ML estimates for materials that may not exist (not simulated directly)

ML-r2SCAN+SOC run on GaSmSe2 (P21/m) finished: conduction-band spin splitting Δc = 0.0 meV
ML-r2SCAN+SOC run on C2H3CdBr2N3S (P21/c) finished: conduction-band spin splitting Δc = 0.0 meV